Approximate values: calculated results with some random noise added.

The segregation energy (from the interior of Si0.5Ge0.5) that approximate r2SCAN assigns to the Si0.5Ge0.5/Si(110) heterojunction with C on an interfacial Ge or Si site (impurity sheet density 1.19×10¹⁴ cm⁻²) (remark: the alloy is an ordered stand-in) is about -0.1 eV.
Property: segregation energy (from the interior of Si); system: the O interstitial at the interface between Ge and the Si(001) substrate (impurity sheet density 1.69×10¹⁴ cm⁻²) (remark: a nearly equal site gives another shift); approximate HSE06 value: -0.05 eV.
For the S-on-As or S-on-P substitutional defect at the interface of In0.5Al0.5As on (001) InP (impurity sheet density 1.43×10¹⁴ cm⁻²), we find the approximate r2SCAN segregation energy (from the interior of In0.5Al0.5As) to be -0.02 eV.
The approximate r2SCAN binding energy (positive if they attract) (Ca_Al(+1) + Si_Al(+1) → Ca_Al–Si_Al(+2)) for Ca on Al's site next to Si on Al's site in wurtzite AlN (P63mc) is about -0.27 eV.
Entry for O in Pt at 700 K: approximate r2SCAN segregation energy at the deepest site = -1.0 eV.
Estimated transition level above valence band (-7/-8) for a complex of a vacant Zr site and W at the Hf position (Va_Zr–W_Hf) in monoclinic ordered Hf0.5Zr0.5O2 (Pc, no. 7, chemically ordered alloy) (remark: some electrons of W_Hf–v_Zr(-7) may be the host's own; W_Hf–v_Zr(-7) may not be converged; some electrons of W_Hf–v_Zr(-8) may be the host's own; W_Hf–v_Zr(-8) may not be converged; the host may rearrange around W_Hf–v_Zr(-8); a level of W_Hf–v_Zr may be missing) (approximate HSE06): 5.7 eV.
This section concerns an atom of tin inserted among 2 Ti and 8 Si neighbours in a void of the amorphous Ti0.33Si0.67 contact film on Si (sample no. 1, site no. 1), whose shift of the electron barrier in approximate r2SCAN (Ansatz, on VASP's structure, spin orbit: False) is about -0.1 eV.
For interstitial Ca diffusion in monoclinic O2Zr (q = +2), the approximate r2SCAN migration barrier (within the (-1 0 2) plane) is about 1.87 eV.
Going by approximate HSE06, the metastable transition level below conduction band (0/-1) for Hf on Zr's site next to interstitial H in monoclinic ZrO2 (P21/c) should be about 1.96 eV.
Property: segregation energy from the bulk; system: substitutional As on Si site 13 (6 Ti and 2 Si neighbors) in the film of the amorphous Ti0.50Si0.50/Si contact (sample 6); approximate r2SCAN (Ansatz, on VASP's structure) value: -0.7 eV.
Turning to a complex of Mg at the Ga position and Li at the Ga position (Mg_Ga–Li_Ga) in wurtzite GaN (P63mc, no. 186), the approximate HSE06 binding energy (positive if they attract) (Li_Ga(-1) + Mg_Ga(-1) → Li_Ga–Mg_Ga(-2)) amounts to 0.11 eV.
